Estimates from a network trained on simulations for real and hypothetical materials (not calculations):

Ho2Zn3AsBr8Cl [Pm] was studied in ML-r2SCAN+rVV10 shifted to the HSE06 gap, where its real part of the complex refractive index at 589 nm equals 2.1.